Surrogate-model predictions

crystal; theory; remark; W_sep [J/m²]
P63/mmc Zr(10-10) on I41/amd Sn(100); surrogate r²SCAN+rVV10; -; 2.82
monoclinic NdS2(100) on a tetragonal PbClF(001) substrate; surrogate r²SCAN+rVV10; -; 0.77
B2 TiTc(111) on a monoclinic NbSb2(10-1) substrate; surrogate r²SCAN+rVV10; -; 3.51
hexagonal Zr5Ge3(0001) on an α-Pt2Si(101) substrate; surrogate r²SCAN+rVV10; -; 3.41
tetragonal Hf3Ge2(110) on a cubic NiMnSb(110) substrate; surrogate r²SCAN+rVV10; -; 3.08
cubic AcH2(111) on a cubic GaAs(111)A substrate; surrogate r²SCAN+rVV10; this method failed a lab check: work of separation; 1.51
cubic NbC(100) on a hexagonal Ta2GaC(0001) substrate; surrogate r²SCAN+rVV10; -; 4.19
Fm-3m Ir(111) on Fm-3m Pb(111); surrogate r²SCAN+rVV10; -; 2.88
cubic YB6(110) on a tetragonal NbPd3(001) substrate; surrogate r²SCAN+rVV10; -; 3.85
hexagonal Pd2Si(10-10) on a tetragonal HfO2(101) substrate; surrogate r²SCAN+rVV10; this method failed a lab check: work of separation; 1.46
rhombohedral NaYS2(10-14) on an orthorhombic LaGaO3(100) substrate; surrogate r²SCAN+rVV10; -; 1.12
Fm-3m Ni(100) on P42/mnm TiO2(100); surrogate r²SCAN+rVV10; this method failed a lab check: work of separation; 1.4
trigonal BaMg2As2(10-11) on a hexagonal GaN(10-10) substrate; surrogate r²SCAN+rVV10; -; 0.97
P4/nmm PrOI(001) on P4/nmm CaHCl(001); surrogate r²SCAN+rVV10; -; 0.16
hexagonal NiSb(10-11) on a monoclinic SrNb2O6(011) substrate; surrogate r²SCAN+rVV10; this method failed a lab check: work of separation; 1.11
P-6m2 MoP(0001) on I4/mcm Ta2Si(211); surrogate r²SCAN+rVV10; -; 5.01
CaCu5-type YCo5(0001) on a delafossite PtCoO2(0001) substrate; surrogate r²SCAN+rVV10; -; 5.98
hexagonal YB2(10-10) on a cubic LiBr(110) substrate; surrogate r²SCAN+rVV10; this method failed a lab check: work of separation; 0.71
cubic TiN(100) on a hexagonal NbSe2(0001) substrate; surrogate r²SCAN+rVV10; -; 1.45
hexagonal TiSe(10-10) on a chalcopyrite MgGeAs2(110) substrate; surrogate r²SCAN+rVV10; this method failed a lab check: work of separation; 0.94
Ruddlesden-Popper Ca3Ti2O7(110) on an antifluorite Li2O(111) substrate; surrogate r²SCAN+rVV10; -; 0.82
Zr(0001) on a NiGe(011) substrate; surrogate r²SCAN+rVV10; this method has passed no lab check, and failed one on pairs that react; 3.75
tetragonal RbAlF4(001) on an orthorhombic Ca3VN3(100) substrate; surrogate r²SCAN+rVV10; -; 0.4
Cmcm LaRh(001) on Pnma CaSnO3(001); surrogate r²SCAN+rVV10; this method failed a lab check: work of separation; 2.28